# Output of a DFT surrogate for possibly hypothetical materials

Task: estimate the ML-r2SCAN result for MgAu6Ge(201) surface (P4/mmm).
Answer: work function 4.74 eV

Q: What does ML-r2SCAN+rVV10 give for amorphous Si0.6Al0.37Mg0.03O1.78 (remark: a learned potential made the glass)?
A: The mass density (ρ) is 2.47 g cm⁻³.